Fm-3m SrS(100) on Pbam Ca2SnO4(010), fit 2 by ML-r2SCAN+rVV10 (remark: this method failed a lab check) => work of separation 1.07 J/m²
hexagonal La(0001)/tetragonal NbTe$_{4}$(111) stack by ML-r2SCAN+rVV10 (remark: this method failed a lab check) => work of separation 2.34 J/m²
Fm-3m Ni(100) on Fm-3m TiC(100), fit 2 by ML-r2SCAN+rVV10 (remark: this method failed a lab check) => work of separation 3.68 J/m²
tetragonal ZrO$_{2}$(001)/monoclinic ZrO$_{2}$(11$\bar{1}$) stack by ML-r2SCAN+rVV10 (remark: this method failed a lab check) => work of separation 2.77 J/m²
cubic Mo(110)/tetragonal WO$_{3}$(001) stack by ML-r2SCAN+rVV10 (remark: this method failed a lab check) => work of separation 2.05 J/m²
Imm2 Cu2GeTe3(010) on Fm-3m LaTe(100) by ML-r2SCAN+rVV10 (remark: this method failed a lab check) => work of separation 1.14 J/m²
tetragonal MgAs$_{4}$(101)/monoclinic Ga$_{2}$O$_{3}$(100) stack by ML-r2SCAN+rVV10 (remark: this method failed a lab check) => work of separation 0.57 J/m²
cubic Pd(100)/trigonal BaMg$_{2}$Bi$_{2}$(0001) stack, coincidence cell 2 by ML-r2SCAN+rVV10 (remark: this method failed a lab check) => work of separation 2.57 J/m²
SiO$_{2}$(001) (P4$_{1}$2$_{1}$2)/tetragonal ZnSnAs$_{2}$(101) stack by ML-r2SCAN+rVV10 (remark: this method failed a lab check) => work of separation 1.29 J/m²
Pm-3m HoMg(100) on P-3m1 SrMg2As2(0001) by ML-r2SCAN+rVV10 (remark: this method failed a lab check) => work of separation 1.48 J/m²
trigonal BaMg$_{2}$Bi$_{2}$(0001)/tetragonal ZnSnP$_{2}$(110) stack by ML-r2SCAN+rVV10 (remark: this method failed a lab check) => work of separation 0.83 J/m²
C2/c Y2SiO5(11-1) on R-3 ZnTiO3(0001), fit 2 by ML-r2SCAN+rVV10 (remark: this method failed a lab check) => work of separation 1.52 J/m²
Pnma TcP3(100) on P63mc AlN(10-10) by ML-r2SCAN+rVV10 (remark: this method failed a lab check) => work of separation 1.88 J/m²
hexagonal Ti$_{3}$Se$_{4}$(10$\bar{1}$0)/rhombohedral YOF(0001) stack by ML-r2SCAN+rVV10 (remark: this method failed a lab check) => work of separation 0.78 J/m²
P-6m2 WC(10-10) on I4/mmm TiGa3(112) by ML-r2SCAN+rVV10 (remark: this method failed a lab check) => work of separation 3.80 J/m²
R-3c IrF3(10-11) on I4/mmm NbGa3(101) by ML-r2SCAN+rVV10 (remark: this method failed a lab check) => work of separation 3.06 J/m²